Estimated by a model fitted to DFT

| formula | space group | system | method | complex binding energy ((P_Hf-Si_Hf)[2-] from P_Hf[-] + Si_Hf[-], isolated defects minus complex) [eV] |
|---|---|---|---|---|
| monoclinic HfO2 | P21/c | P on Hf's site next to Si on Hf's site | ML-predicted DFT-HSE06 | 0.5 |